ML estimates for possibly hypothetical materials.

crystal; symmetry; method; result
Sr13ZnCu3Ag2; P42/mmc; ML-r2SCAN meta-GGA; estimated band gap 0.00 eV
La2Ni3Ge; Fmmm; ML-r2SCAN meta-GGA; plasma frequency 2.55 eV